Surrogate-model predictions

Mn migration by the interstitial mechanism in ZnSe (F-43m) (zinc-blende, charge +1) was studied in ML-estimated r2SCAN, where its migration barrier equals 0.46 eV.

N interstitial migration in zircon-type ZrSiO4 (singly positive) was studied in surrogate r2SCAN, where its migration barrier equals 2 eV.

The Mn–vacancy pair moving on the Al sublattice in aluminum nitride (AlN) (net charge -4) was studied in surrogate r2SCAN, where its migration barrier equals 2.34 eV.

Within ML-r2SCAN, He interstitial migration in titanium mononitride (TiN) is found to have a migration barrier of 0.82 eV.

Within ML-HSE06, As interstitial migration in polar orthorhombic hafnia (triply positive) is found to have a migration barrier of 2.18 eV.

B migration by the interstitial mechanism in YOF (R-3m) (rhombohedral, charge +1) was studied in ML-estimated r2SCAN, where its migration barrier equals 1.09 eV.

N interstitial migration in magnesia (MgO) (net charge 0) was studied in estimated HSE06, where its migration barrier equals 1.69 eV.

Within surrogate HSE06, P migration by the interstitial mechanism in Ga2O3 (C2/m) (β-phase, charge +1) is found to have a migration barrier of 1.01 eV.

Within estimated r2SCAN, F migration by the interstitial mechanism in SiC (F-43m) (3C, charge +1) is found to have a migration barrier of 2.33 eV.

Nb interstitial migration in zinc telluride (ZnTe) (doubly positive) was studied in ML-estimated r2SCAN, where its migration barrier equals 1.5 eV.

Within ML-estimated r2SCAN, Br interstitial migration in gallium(III) phosphide (GaP) (triply positive) is found to have a migration barrier of 1.68 eV.

Pd interstitial migration in gallium(III) arsenide (GaAs) (net charge 0) was studied in ML-estimated r2SCAN, where its migration barrier equals 0.33 eV.

Within surrogate r2SCAN, S interstitial migration in bixbyite yttria (doubly positive) is found to have a migration barrier of 1.61 eV.

Within ML-predicted r2SCAN, the S–vacancy pair moving on the O sublattice in tetragonal stannous oxide (net charge 0) is found to have a migration barrier of 1.96 eV.

Mn interstitial migration in zinc-blende boron arsenide (triply positive) was studied in surrogate r2SCAN, where its migration barrier equals 2.14 eV.

Within ML-predicted r2SCAN, Au interstitial migration in fluorite-type calcium fluoride (triply positive) is found to have a migration barrier of 2.2 eV.

N migration by the vacancy mechanism in Si (Fd-3m) (diamond-cubic, on Si's site, paired with a vacancy of Si, charge -2) was studied in ML-predicted r2SCAN, where its migration barrier equals 2.47 eV.

Within ML-predicted r2SCAN, C interstitial migration in garnet Y3Al5O12 (doubly negative) is found to have a migration barrier of 1.33 eV.

Within ML-predicted r2SCAN, Sn interstitial migration in tetragonal zirconium dioxide (net charge 0) is found to have a migration barrier of 1.34 eV.

Ag interstitial migration in diamond-cubic carbon (doubly positive) was studied in surrogate r2SCAN, where its migration barrier equals 2.26 eV.

Within surrogate r2SCAN, Co migration by the interstitial mechanism in YF3 (Pnma) (orthorhombic, charge +2) is found to have a migration barrier of 1.71 eV.

Co interstitial migration in gallium antimonide (GaSb) (singly positive) was studied in ML-r2SCAN, where its migration barrier equals 0.45 eV.

Within estimated r2SCAN, vanadium interstitial migration in rutile stannic oxide (doubly positive) is found to have a migration barrier of 1.01 eV.

Within surrogate r2SCAN, the Fe–vacancy pair moving on the Al sublattice in θ-aluminum oxide (net charge -4) is found to have a migration barrier of 2.34 eV.

Si interstitial migration in bixbyite indium(III) oxide (net charge 0) was studied in ML-predicted r2SCAN, where its migration barrier equals 1.53 eV.

N interstitial migration in rutile germania (doubly positive) was studied in estimated r2SCAN, where its migration barrier equals 1.26 eV.

The Se–vacancy pair moving on the O sublattice in hexagonal lanthana (net charge 0) was studied in ML-r2SCAN, where its migration barrier equals 2.93 eV.

Within ML-predicted r2SCAN, Mg interstitial migration in germanium (Ge) (net charge 0) is found to have a migration barrier of 1.09 eV.

Within ML-r2SCAN, the Fe–vacancy pair moving on the Ti sublattice in hcp titanium is found to have a migration barrier of 0.77 eV.

B interstitial migration in wurtzite beryllia (singly positive) was studied in ML-estimated HSE06, where its migration barrier equals 1.17 eV.

Within ML-r2SCAN, Br interstitial migration in bulk 2H-tungsten diselenide (singly positive) is found to have a migration barrier of 1.25 eV.

Within surrogate HSE06, Pt interstitial migration in cadmium telluride (CdTe) (net charge 0) is found to have a migration barrier of 0.72 eV.